These calculated values have been blurred a little, so none is exact

Q: What does approximate HSE give for the oxygen-silicon pair (O_i–Si_Hf) in polar orthorhombic hafnium dioxide (Pca21) (remark: some electrons of Si_Hf–O_i(-4) may be the host's own)?
A: The transition level above valence band (-2/-4) is 5.41 eV.

Q: What does approximate HSE give for the hydrogen-arsenic pair (H_i–As_N) in wurtzite gallium(III) nitride?
A: The transition level above valence band (+1/-1) is 2.32 eV.